Every entry in this file is a machine-learned estimate of what the listed functional would return, not a calculated or measured result. Some random noise has been added.

The ML-estimated DFT (r2SCAN) value of the segregation energy for substitutional Al on the Si site at the buried interface of amorphous Sc0.8Y0.2O1.5-covered Si(001) (remark: an idealized interface; a learned potential made the glass) is about -0.3 eV.
Next is a Re substitutional on Ge complexed with a Cu interstitial defect in zinc-blende SiGe (modeled as an ordered alloy), where ML-estimated hybrid DFT (HSE06) puts the association energy (energy released on pairing) for neutral pair from neutral constituents at 1.6 eV.
Q: What is the ML-estimated DFT (r2SCAN) solute segregation energy (energy with the dopant at its preferred interface site less that with it in the semiconductor) for the Ca/SiGe(110) interface with one N atom in place of a host Si atom (remark: an idealized interface)? A: -2.0 eV.
Within ML-estimated DFT (r2SCAN), the segregation energy (energy change on moving the dopant from inside the semiconductor to its most stable interface site) for N on a host lattice site at the interface that Si(001) forms with RhGa (relaxed from COD 1540930) (remark: an idealized interface) comes to -2.94 eV.
